Predictions of a model fitted to DFT for materials that may not exist

[ML-DFT-r2SCAN] MgPd6Tl [Fm-3m], (110) slab: E_surf = 1.38 J/m^2
[ML-DFT-r2SCAN] clinopyroxene NaInGe2O6, (100) slab: E_surf = 1.02 J/m^2
[ML-DFT-r2SCAN] NbFe3Ni8Ge2C2 [P63/mmc], (20-21) slab: E_surf = 1.99 J/m^2
[ML-DFT-r2SCAN] zinc telluride (ZnTe) [Fm-3m], (210) slab: E_surf = 0.19 J/m^2
[ML-DFT-r2SCAN] ZrSn15Se32 [R-3m], (10-11) surface: E_surf = 0.30 J/m^2
[ML-DFT-r2SCAN] K2Cd(CO3)2 [R-3m], (10-17) slab: E_surf = 0.36 J/m^2
[ML-r2SCAN+rVV10] Nb5SiSb2 [Pnma], (121) slab: E_surf = 1.84 J/m^2
[ML-DFT-r2SCAN] ordered Cs0.2Rb0.8F [C2/m], (100) slab: E_surf = 0.22 J/m^2
[ML-DFT-r2SCAN] Y2Al3SiAu3 [P312], (2-1-12) slab: E_surf = 1.29 J/m^2
[ML-DFT-r2SCAN] beryllium titanate (BeTiO3) [Ibam], (010) slab: E_surf = 0.77 J/m^2
[ML-DFT-r2SCAN] TbMn3CoGeB2 [P4/nmm], (111) slab: E_surf = 1.90 J/m^2
[ML-DFT-r2SCAN] NaLaSb2O7 [Imma], (101) slab: E_surf = 1.36 J/m^2
[ML-DFT-r2SCAN] Sc8In4N5 [P-6m2], (0001) slab: E_surf = 0.71 J/m^2
[ML-DFT-r2SCAN] Ni2NbCoB4O6N4 [P312], (11-23) slab: E_surf = 1.53 J/m^2
[ML-DFT-r2SCAN] Fe3RhPt [Cmmm], (130) slab: E_surf = 2.23 J/m^2
[ML-DFT-r2SCAN] ZrNbAl6 [P4/mmm], (111) surface: E_surf = 1.81 J/m^2